Crystal	Symmetry	System	Method	Remark	Result
Zr4Pt3Ga	Pmm2	-	ML-r2SCAN meta-GGA	-	formation energy from the elements -1.03 eV atom⁻¹
CsRb2Au3P2	R-3m	-	ML-r²SCAN+rVV10	-	effective mass of a hole (m*_h) 0.72 mₑ
ruthenium metal	P6_3/mmc	isolated Zr impurity	ML-r2SCAN meta-GGA	-	enthalpy of dissolution of the solute from its elemental form -0.27 eV
TiAl5	P2/m	(001) surface	ML-r2SCAN meta-GGA	-	γ_surf 1.10 J/m²
MgTiO3 (10−14) covered by Os (0001)	-	-	ML-r²SCAN+rVV10 with HSE06 band edges	-	Schottky barrier height for electrons 1.38 eV
SrLaCuTe3	Pnma	(001) surface	an ML model of the study of adsorption in HSE06+D4 (starting from r²SCAN+rVV10's structures)	-	ΔE_ads of S (HSE06-D4) 0.02 eV
CsAs(SiO4)2	P-3	-	ML-r2SCAN meta-GGA	-	effective mass of a hole (m*_h) 3.8 mₑ
Cs3Y3NbIn3Te13	I41/a	-	ML-r²SCAN+rVV10	-	effective mass of a hole (m*_h) 0.95 mₑ
HfIr3Al2	P6/mmm	(20-21) surface	ML-r2SCAN meta-GGA	-	E_vac − E_F 4.63 eV
LiGa (111) (Fd-3m) with a SrMg2Bi2 (0001) (P-3m1) overlayer	-	-	ML-r²SCAN+rVV10	this method failed a lab check	work of separation 1.01 J/m²
CuAlBrS	Cc	-	ML-r²SCAN+rVV10	-	estimated band-gap energy 1.54 eV
In in an hcp Co matrix (T = 700 K)	-	-	ML-r2SCAN meta-GGA	-	Gibbs energy of GB segregation -0.59 eV
barium superoxide	P4_2/mnm	(110) surface	ML-r²SCAN+U+rVV10	-	valence band maximum below the vacuum level 4.72 eV
SrPtH3	C2/c	-	ML-r2SCAN meta-GGA	-	effective mass of a hole (m*_h) 1.03 mₑ
Pa-3 PdAs2(111) on P42/nmc HfO2(101)	-	-	ML-r²SCAN+rVV10	this method failed a lab check	work of separation 0.94 J/m²
Gd2Co2Cl	P-6m2	(11-20) surface	ML-r2SCAN meta-GGA	-	E_vac − E_F 3.08 eV
V2Fe3Hg3O11	P-1	-	ML-r²SCAN+U, with HSE06's ε∞	-	low-frequency dielectric constant 15.9
gadolinium sesquitelluride	P31c	(11-21) surface	ML-r²SCAN+rVV10	-	γ_surf 0.56 J/m²
Zr6Ta19C21N6	P-31m	(0001) surface	ML-r2SCAN meta-GGA	-	γ_surf 1.43 J/m²
LiHoSe2	R-3m	-	ML-DD-r²SCANH	4f levels left out	estimated band-gap energy 2.89 eV
amorphous Al29Se27Ca25Y19 oxide	-	-	an ML model of a learned potential	-	density ρ 3.84 g/cm^3
Ba7V8O24	I4/mmm	-	ML-r2SCAN meta-GGA	-	formation energy from the elements -2.95 eV atom⁻¹
La5Co	C2/m	La–Co antisite pair, charge: 0	ML-r2SCAN meta-GGA	-	E_f (close antisite pair) 2.14 eV
titanium	P6_3/mmc	isolated Rh impurity	ML-r2SCAN meta-GGA	-	enthalpy of dissolution of the solute from its elemental form -0.89 eV